Surrogate-model predictions for materials that may not exist (not first-principles results)

| Crystal | Functional | Remark | Schottky barrier Φn [eV] |
|---|---|---|---|
| TiSb/GaN(101̄0) | ML-r²SCAN with HSE06 band edges | this method failed a lab check | 0.39 |
| CaPb3 on c-BN(001) | ML-r²SCAN with HSE06 band edges | this method failed a lab check | 3.40 |
| NbIr₃/ZnTe(001) | ML-r²SCAN with HSE06 band edges | this method failed a lab check | 1.49 |
| WGe₂/AlGaN₂(0001̄) | ML-r²SCAN with HSE06 band edges | this method failed a lab check | 1.53 |
| AuGa/InAlP₂(001) | ML-r²SCAN with HSE06 band edges | this method failed a lab check | 1.26 |
| CoSi/β-Ga₂O₃(001) | ML-r²SCAN with HSE06 band edges | this method failed a lab check | 0.49 |
| WNi₄/6H-SiC(0001) | ML-r²SCAN with HSE06 band edges | this method failed a lab check | 1.29 |
| ZrNi2Si2 on In2AsP(001) | ML-r²SCAN with HSE06 band edges | this method failed a lab check | 0.02 |